Ca2Ga3Ge in Cm by ML-DFT-r2SCAN -> ε_2 at 1 eV excluding the intraband (Drude) term 29.3
Y19CoAg9Hg7 in Pnnn by ML-DFT-r2SCAN -> ε_2 at 0.5 eV excluding the intraband (Drude) term 78
CsEuAsTe3 in P21/c by ML-r2SCAN+rVV10 -> density 5.43 g cm⁻³
SrBeF4 (strontium tetrafluoroberyllate) in Cmcm by ML-DFT-r2SCAN -> elastic tensor component C11 116 GPa